Within ML-r2SCAN+rVV10 on a learned potential's paths, Sc migration by the vacancy mechanism in GaScAs2 (R3m) (charge: 3, path: the easiest) is found to have a diffusion barrier of 1.44 eV.
Within ML-r2SCAN on a learned potential's paths, V<sub>Si</sub> migration in zirconium silicide (ZrSi<sub>2</sub>) (No. 63) (path: the easiest) is found to have a diffusion barrier of 0.32 eV.
Within ML-r2SCAN on a learned potential's paths, v<sub>Ga</sub> migration in intermetallic HfVGa (No. 139) (path: the easiest) is found to have a diffusion barrier of 1.46 eV.
Within ML-r2SCAN+rVV10 on a learned potential's paths, indium interstitial migration in In<sub>4</sub>SbP<sub>3</sub> (No. 215) (path: the easiest) is found to have a diffusion barrier of 0.64 eV.
Zr migration by the vacancy mechanism in Zr3Zn6In3Sb7O34 (Pc) (charge: 2, path: the easiest) was studied in ML-HSE06 on a learned potential's paths, where its diffusion barrier equals 3.10 eV.
Within ML-r2SCAN on a learned potential's paths, Ca migration by the vacancy mechanism in CaNb2O6 (C2221) (charge: 2, path: the easiest) is found to have a diffusion barrier of 2.04 eV.
Calcium interstitial migration in Ca<sub>3</sub>Si<sub>2</sub>As<sub>4</sub> (No. 14) (ion charge: 2, path: the easiest) was studied in ML-HSE06 on a learned potential's paths, where its diffusion barrier equals 0.69 eV.
Within ML-HSE06 on a learned potential's paths, v<sub>Ca</sub> migration in calcium vanadium oxide (Ca<sub>2</sub>V<sub>2</sub>O<sub>7</sub>) (No. 2) (ion charge: 2, path: the easiest) is found to have a diffusion barrier of 1.25 eV.